# Approximate values from a learned model for real and hypothetical materials (not simulated directly)

crystal, symmetry, system, method, remark, result
Si0.875Sn0.125/InAs0.625Sb0.375 on Si0.375Ge0.625(001), -, -, ML-HSE06 with spin–orbit coupling, this method failed a lab check, conduction band discontinuity ΔE_c (positive if higher in InAs₀.₆₂₅Sb₀.₃₇₅) -0.17 eV
RhB₄, "P4/mbm, tetragonal", -, ML-DFT (r2SCAN), without LO-TO splitting, ω_max(Γ) 1070 cm-1
SrAcInTiO₆, "P2₁/m, monoclinic", (111) surface plane, ML-DFT (r2SCAN), -, ionisation energy 5.97 eV
Ca₂Cu₂ThSe₅, "C2/m, monoclinic", "(100) surface plane, from the bulk band edges", ML-DFT (r2SCAN), -, ionisation energy 5.09 eV
Mn₂GeO₆, "P3̄1m, trigonal", "(112̄2) surface plane, from the bulk band edges", ML-hybrid DFT (HSE06), -, ionisation energy 8.69 eV
W, "Pm3̄n, cubic", single zirconium impurity atom, ML-DFT (r2SCAN), -, enthalpy of dissolution of the solute from its elemental form 0.54 eV
Zn₅TeSe₄, "P3m1, trigonal", -, ML-r2SCAN+rVV10, -, effective mass of holes 0.63 m0
CaRh, "Pm3̄m, cubic", (110) surface plane, ML-DFT (PBEsol), -, electron work function 3.22 eV
TaSn₂, "I4/mcm, tetragonal", -, ML-DFT (r2SCAN), -, modulus of rigidity 61 GPa
amorphous In34B32Si25Al9 oxide, -, -, ML-r2SCAN+rVV10, a learned potential made the glass, elastic modulus (E) 74 GPa
"In₀.₂₅Ga₀.₇₅As₀.₅₆₂₅Sb₀.₄₃₇₅/Al₀.₄₃₇₅Ga₀.₅₆₂₅As₀.₂₅Sb₀.₇₅ heterojunction, (001) orientation, at the in-plane lattice constant of GaAs", -, -, ML-HSE06 with spin–orbit coupling, this method failed a lab check, conduction band discontinuity ΔE_c (positive if higher in Al₀.₄₃₇₅Ga₀.₅₆₂₅As₀.₂₅Sb₀.₇₅) 0.21 eV
Sr₂Hf₃O₈, "C2/m, monoclinic", "(311̄) surface plane, from the bulk band edges", ML-DFT (r2SCAN), -, ionisation energy 6.59 eV
Ba₂Y₂O₅, "C2/m, monoclinic", chromium replacing yttrium, ML-r2SCAN with HSE06 band edges, further charges may be stable, trap level E_t − E_v (0/1-) 3.43 eV
Hf5Ti11Mo3Ru6N10, F-43m, -, ML-DFT (r2SCAN), -, bulk modulus K 255 GPa
La2Zn3In5, Ibam, (101) surface, ML-DFT (r2SCAN), -, E_surf 0.80 J/m^2
Sc₃CoC₄ deposited on AlGaN₂(0001̄), -, -, ML-DFT (r2SCAN), -, energy per unit interface area 0.01 J/m^2